Machine-learning estimates, not calculations

| Crystal | Theory | Remark | Work of separation [J/m²] |
|---|---|---|---|
| film of LaH₂ (111) on PtSi (100) | estimated r2SCAN+rVV10 | - | 2.71 |
| film of PdCu₃ (100) on Ti₃AlC₂ (0001) | estimated r2SCAN+rVV10 | - | 4.64 |
| Ce (111) coating on BaSO₄ (100) | estimated r2SCAN+rVV10 | this method failed a lab check: a work of adhesion's change between two substrates | 0.99 |
| film of cubic CdSe (100) on Ba₂In₂O₅ (100) | estimated r2SCAN+rVV10 | - | 2.28 |
| I-4 Ni3P(101) on P4/mmm NbRu(110) | estimated r2SCAN+rVV10 | - | 4.42 |
| film of β-Co (111) on CsAu (110) | estimated r2SCAN+rVV10 | this method failed a lab check: work of separation | 1.23 |
| film of Y₂BiO₂ (103) on Au (100) | estimated r2SCAN+rVV10 | - | 1.58 |
| film of RuO₂ (110) on ThN (111) | estimated r2SCAN+rVV10 | - | 5.76 |